Learned estimates of DFT results for possibly hypothetical materials (not simulated directly):

Calculations on monoclinic Ca6Bi2SbP (space group P21/c) with ML-HSE06 hybrid DFT yield a predicted E_gap of 1.33 eV.